Machine-learning estimates, not calculations

Ta(110) bonded to ruthenium diboride-structured OsB2(210) by estimated r2SCAN+rVV10 (remark: this method has passed no lab check, and failed one on pairs that react) => work of separation 5.02 J/m²
Ru(10-10) (P6_3/mmc) on Sn(110) (I4_1/amd) by estimated r2SCAN+rVV10 => work of separation 3.47 J/m²
Ti2AlC(0001) (P6_3/mmc) on Ti6O(10-10) (P-31c) by estimated r2SCAN+rVV10 => work of separation 3.72 J/m²
Pnnm NiSb2(010) on P63/mmc Sc2O2S(0001) by estimated r2SCAN+rVV10 (remark: this method failed a lab check: work of separation) => work of separation 0.33 J/m²
Zr3AlN(001) (Cmcm) on Na(100) (Im-3m) by estimated r2SCAN+rVV10 => work of separation 1.05 J/m²
Pt(001) on VSi2(11−21) (C40 structure) by estimated r2SCAN+rVV10 (remark: this method has passed no lab check, and failed one on pairs that react) => work of separation 4.82 J/m²
Ca(110) (Fm-3m) on La(111) (Fm-3m) by estimated r2SCAN+rVV10 => work of separation 1.2 J/m²
TiSi2(001) (Fddd) on Ba2Nb5O9(001) (P4/mmm) by estimated r2SCAN+rVV10 => work of separation 1.82 J/m²
MgAu(110) (Pm-3m) on TeO2(100) (P4_12_12) by estimated r2SCAN+rVV10 (remark: this method failed a lab check: work of separation) => work of separation 1.51 J/m²
FeB(210) (Pnma) on BaSnO3(100) (Pm-3m) by estimated r2SCAN+rVV10 (remark: this method failed a lab check: work of separation) => work of separation 1.6 J/m²
Ta5B6(010) (Cmmm) on YP(100) (Fm-3m) by estimated r2SCAN+rVV10 => work of separation 2.07 J/m²
LuMg(110) (Pm-3m) on ScTaO4(110) (P2/c) by estimated r2SCAN+rVV10 (remark: this method failed a lab check: work of separation) => work of separation 2.03 J/m²